All values below are estimates from a machine-learned model of what the named method would give, not calculations or measurements. Some random noise has been added.

The predicted pairing energy (isolated neutral defects minus neutral pair, positive if bound) for the nearest-neighbour configuration of one Nb atom in place of a host Mo atom and an extra Mn atom on the monolayer in MoS<sub>2</sub> monolayer, using surrogate HSE, is about 2.1 eV.
This section concerns a Ta–Si defect pair (Ta_i–Si_As) in CuAu-I ordered In0.5Ga0.5As (an ordered alloy), whose E_bind for neutral pair from neutral constituents (isolated defects minus complex) in surrogate HSE is 1.4 eV.
For Ru on Si's site next to interstitial Hf in 4H-SiC (P63mc), surrogate HSE gives the binding energy (positive if they attract) (between neutral defects) as 5.0 eV.
For the Zr_{Si}–W_{i} center in 4H-SiC (P6_3mc, hexagonal), the surrogate HSE binding energy (positive if they attract) (between neutral defects) is 0.81 eV.
The surrogate HSE data give the association energy (neutral defects, energy cost of separating the pair) for a nearest-neighbor O(i)–Au(i) pair in cubic Sc2O3 (#206) as 1.91 eV.
When As on O's site next to interstitial Ru in cubic Y2O3 (Ia-3) is treated with surrogate HSE, the binding energy Eb (positive means attraction) for neutral pair from neutral constituents is about 4.2 eV.
Surrogate HSE | Zr on Zn's site next to interstitial Au in zinc-blende ZnSe (F-43m) | pairing energy (> 0 is attractive) for neutral defects | 1.4 eV
With the surrogate HSE functional, the binding energy (positive if they attract) (between neutral defects) for the Va_Ce–P_O complex in ceria (ceric oxide) (No. 225) works out to 6.3 eV.
We consider a nearest-neighbor H(N)–P(N) pair in hexagonal BN, for which the surrogate HSE pairing energy for neutral pair from neutral constituents (> 0 is attractive) is about 3.27 eV.
The table lists the surrogate HSE binding energy E_b (isolated defects minus complex) for neutral defects for Pd on Cd's site next to interstitial Ni in zinc-blende CdTe (F-43m) as 1.0 eV.
In the case of the zirconium-beryllium pair (Zr<sub>i</sub>–Be<sub>Al</sub>) in θ-Al<sub>2</sub>O<sub>3</sub> (C2/m), the binding energy E<sub>b</sub> (neutral pair from neutral constituents, positive = bound) from surrogate HSE is 7.5 eV.
The value we adopt for the surrogate HSE complex binding energy (neutral pair from neutral constituents, isolated defects minus complex) of the complex formed by bismuth incorporated on the zinc sublattice and antimony incorporated on the zinc sublattice in OZn is about 0.8 eV.
The surrogate HSE value of the Eb (neutral defects, energy cost of separating the pair) for a defect pair of a substitutional selenium dopant and a substitutional vanadium dopant in carbon (Fd-3m) is about 3.15 eV.
Note that the surrogate HSE binding energy (energy cost of separating the pair) for neutral pair from neutral constituents for Sb_Hf-Ptᵢ in hafnon (HfO₄Si) is 2.09 eV.
Using surrogate HSE, we find that the binding energy (neutral defects, positive if bound) for a vacancy of O next to Bi on O's site in anatase TiO2 (I41/amd) is 2.46 eV.
The surrogate HSE functional places the pairing energy (> 0 is attractive) for neutral defects for phosphorus incorporated on the tellurium sublattice adjacent to a nickel interstitial in cubic cadmium telluride at 1.3 eV.
For reference, the surrogate HSE binding energy (positive if they attract) (between neutral defects) for Pt replacing B paired with a Ru interstitial defect (Pt_B–Ru_i) in zinc-blende BAs is 1.19 eV.
